Estimates for ideal, clean interfaces

At the surrogate r2SCAN+rVV10 level, RbN<sub>3</sub>(112)/PdSe<sub>2</sub>(001) shows a work of separation of 0.31 J/m².